% CdLi3F6: ML-estimated volume per atom = 11.91 Å³/atom

% Ni0.83Mn0.17O2H2: ML-estimated elastic constant C13 = 23.2 GPa

% MoDyBa2O6: ML-estimated θ_D = 372 kelvin

% K6TaAs3O: ML-estimated band gap = 1.39 eV

% Pb3NiHfBr3F9: ML-estimated thermal conductivity = 1.11 W/(m K)

% Cu3SnP7: ML-estimated lattice thermal conductivity = 2.86 W/(m K)

% Co6F: ML-estimated shear modulus = 60 GPa

% CaNaF3 (No. 62): ML-estimated refractive index = 1.35